# Output of a DFT surrogate (not calculations)

LaDyTe$_6$ (No. 38)
functional: ML-r2SCAN+rVV10
lowest-energy plasmon: 15.5 eV

Ti6IrAu (Pm-3)
functional: ML-r2SCAN
lowest-energy plasmon: 14.3 eV

BaCu2Si2 (C2/m)
functional: ML-r2SCAN
lowest-energy plasmon: 12.3 eV

La2IrAgIn (P21/m)
functional: ML-r2SCAN
lowest-energy plasmon: 11.7 eV

Y2Sc3Al3Ge9 (Cmmm)
functional: ML-r2SCAN
lowest-energy plasmon: 16.2 eV

Ba$_3$Ag$_5$SnPd$_7$Se$_2$ (No. 139)
functional: ML-r2SCAN
lowest-energy plasmon: 10.0 eV

AgAl$_2$Te (No. 166)
functional: ML-r2SCAN+rVV10
lowest-energy plasmon: 14.4 eV

KZn3F9 (P6/mmm)
functional: ML-r2SCAN
lowest-energy plasmon: 2.4 eV

LaMg$_{10}$Zn$_2$ (No. 69)
functional: ML-r2SCAN
lowest-energy plasmon: 11.0 eV

TiZn$_6$Al$_5$ (No. 71)
functional: ML-r2SCAN
lowest-energy plasmon: 14.5 eV

Ca$_2$Ni$_2$SnC (No. 26)
functional: ML-r2SCAN
lowest-energy plasmon: 13.0 eV

YRh2Al (Fm-3m)
functional: ML-r2SCAN
lowest-energy plasmon: 14.1 eV

Mg24Pd4Ru3Au2 (C2/m)
functional: ML-r2SCAN
lowest-energy plasmon: 12.2 eV

TmHfZr$_{15}$CuAs$_{15}$ (No. 107)
functional: ML-r2SCAN
lowest-energy plasmon: 18.6 eV

MnAgAl2 (P4/mmm)
functional: ML-r2SCAN
lowest-energy plasmon: 15.4 eV

Mn$_8$CoPt$_7$ (No. 139)
functional: ML-r2SCAN
lowest-energy plasmon: 16.3 eV

Y$_4$ZrSc$_3$Fe$_3$Cu$_4$ (No. 6)
functional: ML-r2SCAN
lowest-energy plasmon: 13.2 eV

Rb$_4$Mg$_2$Ta$_4$Al$_2$Ge$_5$ (No. 156)
functional: ML-r2SCAN
lowest-energy plasmon: 11.9 eV

MgPt$_2$Si (No. 62)
functional: ML-r2SCAN
lowest-energy plasmon: 18.7 eV

Sc$_3$Ni$_{12}$Sn (No. 123)
functional: ML-r2SCAN
lowest-energy plasmon: 13.1 eV

Pd$_2$ZrAg (No. 25)
functional: ML-r2SCAN
lowest-energy plasmon: 10.3 eV

Ba$_2$Ca$_6$NbZn$_2$Pt (No. 123)
functional: ML-r2SCAN
lowest-energy plasmon: 9.1 eV

Y$_6$ZnCdBi (No. 62)
functional: ML-r2SCAN
lowest-energy plasmon: 12.5 eV

Sr$_4$Ir$_2$PdZn (No. 166)
functional: ML-r2SCAN
lowest-energy plasmon: 8.2 eV